Compound, Space group, Case, Method, Electron work function [eV]
Cu-Bi compound CuBi2, Pnnm, (120) slab, ML-r2SCAN+rVV10, 4.17